Learned estimates of DFT results (not calculations):

ML-DFT-HSE06 gives cubic titanium iron osmium silicide TiFeOsSi [#216] an electronic permittivity of 19.8.
ML-DFT-r2SCAN gives CsNa2(OH)3 [P21/m] an electronic permittivity of 2.48.
ML-DFT-HSE06 predicts that triclinic chromium manganese oxide Cr2MnO5 [#1] has an electronic permittivity of 5.97.
ML-DFT-r2SCAN predicts that tetragonal cesium tantalum oxide CsTaO3 [#84] has an electronic permittivity by r2SCAN of 3.18.
ML-DFT-r2SCAN predicts that orthorhombic yttrium mercury indium sulfide YHgInS4 [#74] has an electronic permittivity of 7.20.
ML-HSE06, on the structure from r2SCAN+rVV10 gives rhombohedral yttrium indium sulfide YInS2 [#166] an electronic permittivity in HSE06 of 7.15.
ML-DFT-HSE06 gives monoclinic YbO(OH) an electronic permittivity of 3.44.
ML-r2SCANh gives monoclinic B4 O15 Sr6 Y2 [#5] an electronic permittivity of 3.05.
ML-r2SCANh gives YCuSnSe2S [Cmcm] an electronic permittivity of 9.8.
ML-HSE06, on the structure from r2SCAN+rVV10 predicts that tetragonal Mg5 S4 Se1 [#139] has an electronic permittivity in HSE06 of 4.98.
ML-DFT-r2SCAN predicts that orthorhombic F2 Nb1 O4 Ta1 [#62] has an electronic permittivity by r2SCAN of 3.92.
ML-DFT-HSE06 gives triclinic Ba1 O20 Pr6 V4 [#2] an electronic permittivity of 3.83.